Rough figures, taken from calculations and perturbed at random

- monoclinic HfO2 in P21/c, W on Hf's site next to interstitial H: approximate DFT-HSE06 (remark: some electrons of W_Hf–H_i(-2) may be the host's own; some electrons of W_Hf–H_i(-3) may be the host's own) (2−/3−) level relative to the valence band maximum 5.25 eV
- 3C-silicon carbide in F$\bar{4}$3m, #216, H-H pair (H$_{\mathrm{i}}$–H$_{\mathrm{i}}$): approximate DFT-HSE06 binding energy E$_b$ (Fermi energy at the conduction band edge, isolated defects minus complex) 0.31 eV
- wurtzite gallium nitride in P6$_3$mc, #186, F-F pair (F$_{\mathrm{N}}$–F$_{\mathrm{N}}$): approximate DFT-HSE06 binding energy E$_b$ ((F$_{\mathrm{N}}$–F$_{\mathrm{N}}$)$^{2+}$ from F$_{\mathrm{N}}^{0}$ + F$_{\mathrm{N}}^{2+}$, isolated defects minus complex) 1.46 eV
- corundum (alumina), C-Y pair (C$_{\mathrm{Al}}$–Y$_{\mathrm{Al}}$): approximate DFT-HSE06 (remark: C_Al–Y_Al(-4) has rearranged away from the named sites; the host may rearrange around C_Al–Y_Al(-4); C_Al–Y_Al(-5) can rearrange into a lower defect; C_Al–Y_Al(-5) has rearranged away from the named sites; the host may rearrange around C_Al–Y_Al(-5); C_Al–Y_Al(-5) may not be converged) (4−/5−) level relative to the valence band maximum 7.18 eV
- diamond cubic silicon in Fd$\bar{3}$m, #227, Au-Ge pair (Au$_{\mathrm{Si}}$–Ge$_{\mathrm{Si}}$): approximate DFT-HSE06 binding energy E$_b$ ((Au$_{\mathrm{Si}}$–Ge$_{\mathrm{Si}}$)$^{-}$ from Au$_{\mathrm{Si}}^{-}$ + Ge$_{\mathrm{Si}}^{0}$, isolated defects minus complex) 0.03 eV
- monoclinic zirconia, Ca-N pair (Ca$_{\mathrm{Zr}}$–N$_{\mathrm{O}}$): approximate DFT-HSE06 binding energy E$_b$ ((Ca$_{\mathrm{Zr}}$–N$_{\mathrm{O}}$)$^{2+}$ from Ca$_{\mathrm{Zr}}^{2-}$ + N$_{\mathrm{O}}^{4+}$, isolated defects minus complex) 2.11 eV
- monoclinic gallium oxide, F-In pair (F$_{\mathrm{O}}$–In$_{\mathrm{Ga}}$): approximate DFT-HSE06 binding energy E$_b$ (Fermi energy at mid-gap, isolated defects minus complex) 0.06 eV
- HfZrO4 in Pc, F on O's site next to Sr on Hf's site, an ordered alloy: approximate DFT-HSE06 (remark: the host may rearrange around F_O–Sr_Hf(+1)) (+/−) level relative to the valence band maximum 1.09 eV